## InAs/In₀.₂₅Al₀.₀₆₂₅Ga₀.₆₈₇₅Sb on a (001) In₀.₁₂₅Al₀.₈₇₅Sb substrate
ML-HSE06 + spin-orbit coupling results
remark: this method failed a lab check
valence band offset E_v(InAs) − E_v(In₀.₂₅Al₀.₀₆₂₅Ga₀.₆₈₇₅Sb): -0.5 eV

## AlP₀.₃₇₅As₀.₆₂₅/Hg₀.₆₂₅Zn₀.₁₈₇₅Mg₀.₁₈₇₅S on a (001) GaAs substrate
ML-HSE06 + spin-orbit coupling results
remark: this method failed a lab check
valence band offset E_v(AlAs₀.₆₂₅P₀.₃₇₅) − E_v(Hg₀.₆₂₅Zn₀.₁₈₇₅Mg₀.₁₈₇₅S): 0.4 eV

## Si13H13YN3O3 (P21)
ML-r²SCAN+rVV10 results
average electron effective mass: 3 m₀

## SnIn₂O₆ (C2/m, monoclinic)
ML-r²SCAN+U results
remark: without LO-TO splitting
highest optical phonon frequency at Γ: 788 cm⁻¹